amorphous Si59B16Ca14Hf11 oxide by ML-r2SCAN+rVV10 (remark: a learned potential made the glass) -> formation energy -3.05 eV/atom
P-3m1 La2O2S(01-11)/I-42d CdSnAs2(110), coincidence cell 2 by ML-r2SCAN+rVV10 with HSE06 band edges -> valence offset (film less substrate) -1.69 eV
melt-quenched amorphous Si21.8Al6Y4.9Ti2.5O64.9 by ML-DFT (r2SCAN) (remark: a learned potential made the glass) -> predicted gap with tail states 3.51 eV
triclinic Sr2BiReN4 (#2) by ML-DFT (r2SCAN) -> hole mass 1.47 m_e
tetragonal MgSnF6 (#136) by ML-HSE06 with spin-orbit coupling where it matters -> electron effective mass 0.63 m_e
tetragonal YRh2Si2 (#127) by ML-DFT (r2SCAN) -> plasma frequency 3.91 eV
amorphous SiO2/HfO2 with a mixed-oxide dipole layer (75% U, 25% Ca) by ML-DFT (r2SCAN) (remark: a learned potential made the glass; this method failed a lab check; the HfO2 is largely crystalline) -> threshold shift -0.289 V
La8Zn2Si (C2/m), (010) surface by ML-DFT (r2SCAN) -> adsorption energy of F by r2SCAN -3.18 eV
orthorhombic Gd3GaS6 (#36) by ML-DFT (r2SCAN) -> hole mass 1.00 m_e
Fd-3m Si(100)/Pnma SrSnO3(101), coincidence cell 2 by ML-r2SCAN+rVV10 with HSE06 band edges -> valence offset (film less substrate) 2.93 eV
P42/mnm TaO2(110)/P4/mbm Hf3Ge2(100) interface by ML-r2SCAN+rVV10 (remark: this method failed a lab check) -> work of separation 2.66 J/m²
monoclinic NaCaMn3Bi2As (#5) by ML-hybrid DFT (HSE06) -> formation energy -0.52 eV/atom
monoclinic Nb7Ge4 (31-3) (#12) by ML-DFT (r2SCAN) -> work function 4.18 eV
cubic VMnFeNi (110) (#216) by ML-DFT (r2SCAN) -> surface energy 2.22 J/m2
RaSrCu2O4 (P-1) by ML-hybrid DFT (HSE06) -> electronic permittivity 4.61
hexagonal Os7B3 (#186), neutral V_Os center, Os-rich limit by ML-DFT (r2SCAN) -> formation energy 1.01 eV
cubic Na2O (#225), F_O center by ML-hybrid DFT (HSE06) (remark: further charges may be stable) -> transition level above valence band (+1/0) 3.50 eV
AlSiAs (P3m1), Si migration by the vacancy mechanism, charge: 3, path: the easiest by ML-HSE06 on a learned potential's paths -> migration barrier 1.44 eV
P-3m1 La2O3(0001) contacted by Fm-3m ScAs(100) by ML-r2SCAN+rVV10 with HSE06 band edges (remark: this method failed a lab check) -> electron barrier 1.97 eV
tetragonal K2CrCd3PoF9 (#82) by ML-DFT (r2SCAN) -> mean lattice thermal conductivity with one isotope of each element at 300 K by the Boltzmann equation in r2SCAN 0.72 W/(m K)
amorphous Ti89Pb11 oxide by ML-DFT (r2SCAN) (remark: a learned potential made the glass) -> static dielectric constant 32.7
SrLaCuSi3 (Fmmm) by ML-DFT (r2SCAN) -> plasma frequency 2.81 eV
monoclinic Co7Sb2O12 (#5) by ML-r2SCAN+U -> electron effective mass 0.38 m_e
hexagonal Ru (#194), dilute-limit Sr incorporation by ML-DFT (r2SCAN) -> heat of solution from its element 4.83 eV